ML-r2SCAN+rVV10 gives tetragonal CdInAlTe₄ [I4̄] a G of 16.5 GPa.

ML-r2SCAN+rVV10 predicts that the NiAs-type RhTe(101̄0)/rhombohedral ScBO₃(101̄4) interface (remark: this method failed a lab check) has a work of separation (WoS) of 0.37 J m-2.